## Te75W25 glass
ML-r²SCAN+rVV10 results
remark: a learned potential made the glass
mass density ρm: 6.81 g cm⁻³

## Y2O3–ZnO glass (73.9 mol% Y2O3, 26.1 mol% ZnO)
ML-r²SCAN+rVV10 results
remark: a learned potential made the glass
mass density ρm: 5.18 g cm⁻³

## Cu80Ge8Te12 glass (at.%)
ML-r²SCAN+rVV10 results
remark: a learned potential made the glass
mass density ρm: 8.06 g cm⁻³

## amorphous Si66Al22Cu12 oxynitride with 74% N
ML-r²SCAN+rVV10 results
remark: a learned potential made the glass
mass density ρm: 3.22 g cm⁻³

## Ge5Se57S38 glass (at.%)
ML-r²SCAN+rVV10 results
remark: a learned potential made the glass
mass density ρm: 3.39 g cm⁻³

## (Nb2O5)0.266(ZrO2)0.468(SiO2)0.266 glass
ML-r²SCAN+rVV10 results
remark: a learned potential made the glass
mass density ρm: 4.34 g cm⁻³

## (TiO2)0.614(Bi2O3)0.307(MgO)0.078 glass
ML-r²SCAN+rVV10 results
remark: a learned potential made the glass
mass density ρm: 6.63 g cm⁻³

## (Ta2O5)0.636(Y2O3)0.182(TiO2)0.182 glass
ML-r²SCAN+rVV10 results
remark: a learned potential made the glass
mass density ρm: 7.04 g cm⁻³